Q: What does an ML model of an optimally tuned hybrid with spin-orbit coupling give for Zr3Cd8Sb4O24 [I4/mmm]?
A: The estimated energy band gap is 3.72 eV.